At the ML-r²SCAN with HSE06 band edges level, a Cl-on-O substitution (ClO) in WO<sub>3</sub> (P-1) (defect formation energy minimized over growth conditions) (remark: further charges may be stable) shows a defect formation energy of the +1 charge state for E<sub>F</sub> at the valence band edge of -1.6 eV.
According to ML-r²SCAN, Zr4CoNi3 (Pmm2) has a C66 of 72 GPa.